Machine-learning estimates, not calculations

{"formula": "4H-CSi", "case": "Ga-Sb pair (GaSi–SbC)", "xc": "surrogate HSE06", "pairing energy (EF at midgap, > 0 is attractive) [eV]": 0.56}
{"formula": "monoclinic HfO₂", "sg": "No. 14", "case": "Be-Li pair (Beᵢ–Liᵢ)", "xc": "ML-HSE06", "remark": "shallow levels aren't counted", "(+1/-1) defect level above the top of the valence band [eV]": 5.15}